Learned estimates of DFT results for real and hypothetical materials.

Formula	Symmetry	System	Method	Surface formation energy [J/m2]
ErScHg	Pnma	(010) surface	ML-DFT-r2SCAN	1.34